ML estimates for materials that may not exist (not simulated directly):

Compound & Symmetry & Method & Highest plasma frequency [eV] \\
\hline
ScPtCS & P-3m1 & ML-r2SCAN & 4.0 \\
Pd₉Mn₂Mg & P4/mmm & ML-r2SCAN & 4.6 \\
Sr12Mg3Ga4Si2Rh4 & P31m & ML-r2SCAN & 2.3 \\
As₃Ir₄Pd₄Pt₆Au₂ & Amm2 & ML-r2SCAN & 3.9 \\
Mg8TiU2 & C2/m & ML-r2SCAN & 2.2 \\
MoTiLaC₂ & P4/mmm & ML-r2SCAN & 4.1 \\
Au₄SbAsBi₂ & P2/m & ML-r2SCAN+rVV10 & 8.1 \\
Co₄Zn₃ScN₂ & Cmc2₁ & ML-r2SCAN & 2.3 \\
HfRhZn & P6₃/mmc & ML-r2SCAN & 5.6 \\
GaCu₃Hf₄ & P2₁/m & ML-r2SCAN & 3.5 \\
Al₂Pd₉Mg₃ & Immm & ML-r2SCAN & 5.2 \\
AuIr₂Ti₂ & P4/mbm & ML-r2SCAN & 4.2 \\
La2CrPt4Si3 & P-4m2 & ML-r2SCAN & 3.2 \\
BaCa3Al4As4 & I4/mmm & ML-r2SCAN+rVV10 & 3.3 \\
YAu₅ & Cmmm & ML-r2SCAN & 6.3 \\
Zn₂Cu₄F₉ & C2/c & ML-r2SCAN & 0.8 \\